Estimated by a model fitted to DFT

α-Al2O3 (R-3c), C-on-Al substitution in the first coordination shell of the Sn-on-Al substitution; ML-predicted HSE06; fixed-charge binding energy for C_Al(-3) + Sn_Al(-1) → C_Al–Sn_Al(-4): 1.8 eV
4H-SiC, 1NN complex of one Cr atom in an interstitial position with a single H interstitial; ML-HSE06 (remark: shallow levels aren't counted); 0/-1 level, VBM-referenced: 3.13 eV
wurtzite GaN, Lu on the Ga site paired with an extra, interstitial O atom; ML-HSE06 (remark: shallow levels aren't counted); ε(0/-2) above the valence band maximum: 2.46 eV
ferroelectric orthorhombic HfO2, B occupying one Hf site immediately neighbouring the Sr_Hf substitutional defect; estimated HSE06 (remark: shallow levels aren't counted); energy of the -1/-3 transition below the conduction band bottom: 4.16 eV
monoclinic ZrO2, one Re atom in place of a host Zr atom and Ga occupying one Zr site side by side; ML-HSE06; binding energy of the complex formed via Ga_Zr(-1) + Re_Zr(+3) → Ga_Zr–Re_Zr(+2): 0.93 eV
β-Ga2O3, Ca_Ga substitutional defect with the Ta-on-Ga substitution as its nearest neighbour; estimated HSE06; Fermi-level-dependent binding energy at the host's own trapped hole's level: 0.29 eV
HfZrO4 (Pc), tungsten atom occupying a zirconium site beside beryllium at a zirconium site, an ordered alloy; estimated HSE06; neutral binding energy: 5.17 eV